ML-r2SCAN+U gives CsV(SO4)2 in R-3 (at 300 K) a % of heat-carrying phonon scattering from 4ph processes of 17.
ML-r2SCAN gives Ag₄GeP₁₀ in Fmmm (at a temperature of 300 K) a % of heat-carrying phonon scattering from 4ph processes of 17.
ML-r2SCAN predicts that TlIn(PO₄)₂ in I4̄m2 (at a temperature of 300 K) has a % of heat-carrying phonon scattering from 4ph processes of 12.
ML-r2SCAN+rVV10 predicts that Ca3Te2Se in Immm (at 300 K) has a % of heat-carrying phonon scattering from 4ph processes of 10.